Surrogate-model predictions

monoclinic zirconium(IV) oxide (space group P2$_1$/c, No. 14), vanadium at an interstitial site neighboring N at an interstitial site by ML-estimated hybrid DFT (HSE06) (remark: shallow levels aren't counted) -> acceptor ionization energy (0/1-) 3.86 eV
monoclinic hafnium(IV) oxide (space group P2$_1$/c, No. 14), vacancy-In pair (V$_\text{Hf}$–In$_\text{Hf}$) by surrogate hybrid DFT (HSE06) (remark: shallow levels aren't counted) -> acceptor ionization energy (0/1-) 1.14 eV